Estimated by a model fitted to DFT

surrogate HSE gives In interstitial migration in cubic Cu2O (Pn-3m, #224) (cuprite, q = +1) a migration barrier of 0.6 eV.

surrogate HSE gives a nearest-neighbor H_i–C_In pair in bixbyite In2O3 a binding energy (positive if they attract) (C_In(+1) + H_i(+1) → C_In–H_i(+2)) of 1.14 eV.

surrogate HSE gives a nearest-neighbor W_Al–Sc_Al pair in theta-Al2O3 a binding energy (positive if they attract) (Sc_Al(0) + W_Al(+3) → Sc_Al–W_Al(+3)) of 0 eV.

ML-HSE gives a nearest-neighbor W_Hf–Si_O pair in o-HfO2 (Pca21, #29) (remark: shallow levels aren't counted) a transition level above valence band (+6/+4) of 2.32 eV.

estimated HSE predicts that N on Sb's site next to Ti on Ga's site in zinc-blende GaSb (F-43m) has a binding energy (positive if they attract) (N_Sb(0) + Ti_Ga(+1) + 2 e⁻ → N_Sb–Ti_Ga(-1)) of 0.43 eV.

estimated HSE predicts that Be on In's site next to N on O's site in InGaZnO4 (P2/m) (an ordered alloy) has a binding energy (positive if they attract) (Be_In(-1) + N_O(-1) → Be_In–N_O(-2)) of -0.58 eV.

surrogate HSE predicts that a nearest-neighbor La_Al–Ge_Al pair in AlN has a binding energy (positive if they attract) (between neutral defects) of 0.44 eV.

ML-predicted HSE gives a nearest-neighbor Nb_Ga–Al_Ga pair in GaP a binding energy (positive if they attract) (Al_Ga(0) + Nb_Ga(-1) → Al_Ga–Nb_Ga(-1)) of 0.04 eV.

ML-HSE predicts that a nearest-neighbor Ti_Ga–C_N pair in GaN has a binding energy (positive if they attract) (C_N(0) + Ti_Ga(+1) → C_N–Ti_Ga(+1)) of 0.07 eV.

ML-predicted r²SCAN gives Si interstitial migration in tetragonal ZrO2 (P42/nmc, #137) (tetragonal, q = -2) a migration barrier of 1.25 eV.

ML-predicted HSE gives a nearest-neighbor Na_i–Hf_Ga pair in GaAs a binding energy (positive if they attract) (Fermi level at the valence band's top) of -0.24 eV.

ML-r²SCAN predicts that I interstitial migration in cubic Y2O3 (Ia-3, #206) (bixbyite, q = -1) has a migration barrier of 1.43 eV.

surrogate HSE gives a nearest-neighbor V_Si–Pt_C pair in β-SiC a binding energy (positive if they attract) (Pt_C(0) + v_Si(0) → Pt_C–v_Si(0)) of 5.43 eV.

ML-HSE gives Al on Ti's site next to Hf on Ti's site in rutile TiO2 (P42/mnm) (remark: shallow levels aren't counted) a transition level above valence band (0/-1) of 0.36 eV.

ML-predicted HSE predicts that a nearest-neighbor Si_Ga–Mo_Ga pair in beta-Ga2O3 has a binding energy (positive if they attract) (Mo_Ga(+1) + Si_Ga(+1) → Mo_Ga–Si_Ga(+2)) of -0.33 eV.

surrogate HSE predicts that B on N's site next to Sr on B's site in h-BN (P63/mmc) has a binding energy (positive if they attract) (B_N(-2) + Sr_B(-1) → B_N–Sr_B(-3)) of -0.61 eV.

estimated r²SCAN predicts that P migration by the interstitial mechanism in ZnTe (F-43m) (zinc-blende, charge +3) has a migration barrier of 0.99 eV.

ML-HSE gives a nearest-neighbor Zn_Si–As_Si pair in α-quartz SiO2 (remark: shallow levels aren't counted) a transition level above valence band (0/-1) of 1.86 eV.

ML-estimated HSE gives a nearest-neighbor S_O–Ba_Mg pair in MgO (remark: shallow levels aren't counted) a transition level above valence band (+2/0) of 0.98 eV.

ML-estimated r²SCAN gives vacancy-mediated N diffusion on the Co sublattice in hexagonal Co (P63/mmc, #194) (hcp) a migration barrier of 0.92 eV.

ML-HSE predicts that a nearest-neighbor Fe_i–Te_Ge pair in Ge has a binding energy (positive if they attract) (Fermi level at mid-gap) of -0.04 eV.

estimated HSE gives a nearest-neighbor Sr_Mo–Si_Mo pair in 2H-MoS2 (P63/mmc, #194) (remark: shallow levels aren't counted) a transition level above valence band (-2/-3) of 1.42 eV.

ML-predicted HSE gives a nearest-neighbor Ti_La–S_O pair in hexagonal La2O3 (remark: shallow levels aren't counted) a transition level above valence band (+7/+5) of 1 eV.

ML-HSE gives Sn on Zn's site next to Te on O's site in wurtzite ZnO (P63mc) a binding energy (positive if they attract) (Sn_Zn(+2) + Te_O(0) → Sn_Zn–Te_O(+2)) of 0.09 eV.

surrogate HSE gives a nearest-neighbor Li_i–Te_O pair in sinoite (Si2N2O) (remark: shallow levels aren't counted) a transition level above valence band (+2/+1) of 0.48 eV.

surrogate HSE gives a nearest-neighbor Na_i–Zr_In pair in InP a binding energy (positive if they attract) (Fermi level at the conduction band's bottom) of -0.32 eV.

ML-predicted r²SCAN predicts that B interstitial migration in tetragonal GeO2 (P42/mnm, #136) (rutile, q = -1) has a migration barrier of 1.67 eV.

ML-r²SCAN predicts that N migration by the interstitial mechanism in Sc2O3 (Ia-3) (bixbyite, charge -1) has a migration barrier of 1.55 eV.

surrogate HSE gives S interstitial migration in ZnSe (q = 0) a migration barrier of 0.72 eV.